A fitted model's guesses for known or invented materials (not first-principles results).

When SrNi₂C₂ (No. 70) is calculated with ML-r2SCAN, the elastic constant (C33) is 224 GPa.

When Ta₂Ni₃Ir₃ (No. 47) is calculated with ML-r2SCAN, the elastic constant (C33) is 425 GPa.